Task: estimate the ML-HSE06 + spin-orbit coupling result for In0.6875Ga0.3125As/In0.5Al0.5As0.0625P0.9375 on InP(001) (remark: this method failed a lab check).
Answer: VBM of the first layer relative to the second layer 0.56 eV